Within ML-r2SCAN and r2SCAN+rVV10, Ca₂CdP₂ (P1̄) is found to have a clamped-ion dielectric permittivity ε(∞) of 8.3.